Learned estimates of DFT results for possibly hypothetical materials (not calculations)

compound	space group	system	functional	remark	result
Fr₂BeSe₂	C2/m	(001) face, from the bulk band edges	ML-r2SCAN+rVV10	-	IP 3.54 eV
LaIr₈Ga₇	Pm-3m	-	ML-r2SCAN meta-GGA	-	K0 220 GPa
In0.375Al0.625P/GaP0.5625Sb0.4375 on In0.3125Ga0.6875Sb(001)	-	-	ML-HSE06 + SOC	this method failed a lab check	electron barrier from In₀.₃₇₅Al₀.₆₂₅P into GaP₀.₅₆₂₅Sb₀.₄₃₇₅ -0.07 eV
Y₂FeAsO₆	P4mm	-	ML-r2SCAN+U	-	K0 111 GPa